# Neural-network predictions for possibly hypothetical materials (not simulated directly)

ML-r2SCAN meta-GGA gives Ti2Fe3Al3 (P-4m2) a formation energy of -0.26 eV atom⁻¹. ML-HSE06 hybrid DFT predicts that B3CN4 (Amm2) has a formation energy of -0.78 eV atom⁻¹. ML-r2SCAN+rVV10 gives Li3IrPd4Cd4Al4 (P-43m) a formation energy of -0.55 eV atom⁻¹. ML-r2SCAN meta-GGA predicts that ZnIn2SnSe4 (R-3m) has a formation energy of -0.49 eV atom⁻¹. ML-r2SCAN meta-GGA predicts that AgLaSe2 (P212121) has a formation energy of -1.51 eV atom⁻¹. ML-r2SCAN meta-GGA predicts that Nb12InGa3 (Pmmm) has a formation energy of -0.20 eV atom⁻¹. ML-r2SCAN meta-GGA predicts that ordered Zr0.5Ti0.5Ag2 (Cmcm) has a formation energy of 0.00 eV atom⁻¹. ML-r2SCAN meta-GGA predicts that LaFeOCl6 (P21) has a formation energy of -1.74 eV atom⁻¹. ML-r2SCAN+rVV10 predicts that Ba2CsSnS5 (Cmc21) has a formation energy of -1.54 eV atom⁻¹. ML-r2SCAN+rVV10 gives C8H4Cu3IN8 (C2/m) a formation energy of 0.15 eV atom⁻¹. ML-r2SCAN meta-GGA predicts that Co7Ir (P-6m2) has a formation energy of 0.04 eV atom⁻¹. ML-r2SCAN+rVV10 gives Cs2Te5MoI5Br2 (Amm2) a formation energy of -0.64 eV atom⁻¹.